Estimates for ideal, clean interfaces

Q: What does ML-r2SCAN+rVV10 give for cubic TaN(100) grown on Pd3S(111)?
A: The ideal work of separation is 2.5 J/m^2.

Task: estimate the ML-r2SCAN+rVV10 result for Mn2Au(001) grown on MoP(10-11).
Answer: ideal work of separation 3.5 J/m^2

Task: estimate the ML-r2SCAN+rVV10 result for I41/amd YSi2(001) on P6/mmm HfB2(0001).
Answer: ideal work of separation 4.3 J/m^2

Q: What does ML-r2SCAN+rVV10 give for RuO2(110) grown on Rh2S3(100) (remark: this method failed a lab check: work of separation)?
A: The ideal work of separation is 1.5 J/m^2.

Q: What does ML-r2SCAN+rVV10 give for Ti2AlN(0001) grown on KErTe2(10-11) (remark: this method failed a lab check: work of separation)?
A: The ideal work of separation is 1.4 J/m^2.

Task: estimate the ML-r2SCAN+rVV10 result for Ir2Si(010) grown on Ir(100).
Answer: ideal work of separation 5.1 J/m^2

Task: estimate the ML-r2SCAN+rVV10 result for TbMg(100) grown on Sc2Se3(001) (remark: this method failed a lab check: work of separation).
Answer: ideal work of separation 1.9 J/m^2

Q: What does ML-r2SCAN+rVV10 give for Pd7Se4(010) grown on FeNi3(100)?
A: The ideal work of separation is 2.9 J/m^2.

Task: estimate the ML-r2SCAN+rVV10 result for P-6m2 WN(0001) on P213 CoSi(111).
Answer: ideal work of separation 5.5 J/m^2

Task: estimate the ML-r2SCAN+rVV10 result for Tc(0001) grown on Nb3Au(110).
Answer: ideal work of separation 4.9 J/m^2

Q: What does ML-r2SCAN+rVV10 give for I-42d ZnSnAs2(110) on P21/c XeF4(10-2)?
A: The ideal work of separation is 1.8 J/m^2.

Task: estimate the ML-r2SCAN+rVV10 result for Mo5Ge3(110) grown on trigonal GeO2(10-11) (remark: this method failed a lab check: work of separation).
Answer: ideal work of separation 2.4 J/m^2